ML estimates (not first-principles results).

Al3 Au10 Ca3 Cu6 Sc2 [P6/mmm]
functional: ML-DFT (r2SCAN)
density of states at the Fermi energy: 0.430 per eV per atom

C10H14N8O4S2 [P21/c]
functional: ML-r2SCAN+rVV10 shifted to the HSE06 gap
refractive index at a wavelength of 589 nm: 1.76

C10H8SrN6O4S2 [P-1]
functional: ML-r2SCAN+rVV10
band-gap shift per unit pressure: -51 meV/GPa

C1 Hf1 Sn1 Ta1 [P3̄m1]
functional: ML-DFT (r2SCAN)
ε_2 at 1.5 eV excluding the intraband (Drude) term: 20.3

K3Tl3PbCl8 [P2]
functional: ML-r2SCAN+rVV10
hole effective mass along [001]: 1.43 m₀

ZrTi7Zn20Pd20 [P-1]
functional: ML-DFT (r2SCAN)
real part of the dielectric function at 633 nm: -3.4

Nb3Sn7 [Im-3m]
functional: ML-DFT (r2SCAN)
transverse wave speed c_T: 2.21 km s⁻¹

Co2 Rh1 Sc3 Sn3 [P6̄2m]
functional: ML-DFT (r2SCAN)
θ_Debye: 344 K